compound, space group, theory, enthalpy of formation [eV atom⁻¹]
Pd9Ni7Al2, Cmmm, ML-r2SCAN, -0.23
HfSc22Se7N9, Pm, ML-r2SCAN, -1.61
Cr2RuAg5, No. 38, ML-r2SCAN, 0.17
Bi12Gd11AlO48, No. 5, ML-r2SCANh, -2.09
Cu2Te13As3Pd15, No. 157, ML-r2SCAN+rVV10, -0.27
ZnMg(SO4)2, No. 2, ML-r2SCAN, -1.83
Ca2PdN, Cmcm, ML-r2SCAN, -0.78
Mg3SrBr8, No. 166, ML-r2SCAN+U+rVV10, -1.85